Machine-learning estimates for possibly hypothetical materials (not first-principles results)

formula & space group & case & functional & remark & result \\
\hline
Ag$_{2}$BeGeSe$_{4}$ & I$\bar{4}$ & substitutional copper on the beryllium site (Cu$_\text{Be}$) & ML-r2SCAN with HSE06 band edges & further charges may be stable & E(0/1−) - E$_{VBM}$ 0.66 eV \\
P-6m2 MoC(11-20) on Pnma YF3(010) & - & - & ML-r2SCAN+rVV10 with HSE06 band edges & this method failed a lab check & Schottky barrier height for electrons 3.36 eV \\
amorphous Si36N53H11 at 2.881 g/cm³ & - & - & ML-r²SCAN & a learned potential made the glass & dielectric constant κ (static) 7.41 \\
Na$_3$ScP$_2$O$_8$ & C2/m & (001)-oriented surface & ML-r²SCAN & - & surface energy γ 0.64 J/m2 \\
ScCs$_{16}$TeO$_6$ & P1 & - & ML-r2SCAN+rVV10 & - & predicted energy band gap 0.00 eV \\
YZn$_2$PN$_4$ & C2/c & - & ML-r²SCAN & - & shear modulus 91 GPa \\
La2ZnPtO6 & P21/c & Pr on La's site, in the growth that favours it most & ML-r2SCAN with HSE06 band edges & further charges may be stable & E$_{form}$ (E$_F$ at midgap) 0.05 eV \\
CrYSr$_2$O$_5$ & P$\bar{4}$2$_1$m & - & ML-r2SCAN+U & - & effective mass of holes 10.0 m_e \\
a-Si$_{22.4}$Ta$_{10.5}$O$_{59}$N$_8$ & - & - & an ML model of a learned potential & - & volumetric mass density 3.91 g/cm³ \\
In$_3$Pt$_2$PdMg$_3$ & P$\bar{6}$2m & - & ML-r²SCAN & - & plasma energy ħω_p 5.36 eV \\
Cs$_3$MgInSi$_3$Sn$_4$ & Pm & - & ML-r²SCAN & - & shear modulus 11.5 GPa \\
Sn$_2$Hf$_6$P & P$\bar{6}$2m & - & ML-r²SCAN & - & shear modulus 65 GPa \\
BiOBr monolayer on a Ta(111) electrode & - & - & ML-r2SCAN+rVV10 with HSE06 band edges & this method failed a lab check & Schottky barrier height for electrons -0.71 eV \\
a-Ge$_{34.3}$O$_{59.8}$N$_{5.9}$ & - & - & ML-r²SCAN & a learned potential made the glass & form. energy -1.95 eV atom⁻¹ \\
RhMg$_2$Se$_4$ & Pnma & - & ML-r²SCAN & - & predicted energy band gap 0.00 eV \\
Y$_2$In–SiGe(110) interface & - & - & ML-r2SCAN with HSE06 band edges & this method failed a lab check & Schottky barrier height for electrons 0.56 eV \\
In$_{0.25}$Al$_{0.375}$Ga$_{0.375}$As/In$_{0.0625}$Ga$_{0.9375}$As, coherently strained to (001)-oriented InP & - & - & ML-HSE06 + spin-orbit coupling & this method failed a lab check & E$_c$(In$_{0.0625}$Ga$_{0.9375}$As) - E$_c$(In$_{0.25}$Al$_{0.375}$Ga$_{0.375}$As) -0.28 eV \\
Bi(0001) coating on Al-terminated V$_2$AlC(0001) & - & - & ML-r2SCAN+rVV10 & this method failed a lab check & separation work 0.83 J/m2 \\
Sr$_3$GaN$_3$(0001) [P6$_3$/m] with a Ta(111) [Im$\bar{3}$m] overlayer & - & - & ML-r2SCAN+rVV10 & this method failed a lab check & ideal work of separation (W$_{sep}$) 2.89 J/m2 \\
In$_8$Ba$_4$AsP$_7$ & P3m1 & - & ML-r2SCAN and r2SCAN+rVV10 & - & low-frequency dielectric constant 17.2 \\
Al$_2$GaBO$_6$ & Pnma & Au in an interstitial position & an ML model of the study of a defect (r2SCAN, against HSE06's band edges) & further charges may be stable & E$_{form}$ (mid-gap Fermi level, growth conditions favoring the defect) 8.37 eV \\
MnCu6Ga2 & C2/m & - & ML-r²SCAN & - & bulk modulus 138 GPa \\
Sb(0001) coating on BAs(110) & - & - & ML-r2SCAN+rVV10 with HSE06 band edges & - & Schottky barrier height for electrons 1.29 eV \\
phosphorene monolayer on a graphite electrode & - & - & ML-r2SCAN+rVV10 with HSE06 band edges & this method failed a lab check & Schottky barrier height for electrons 0.74 eV \\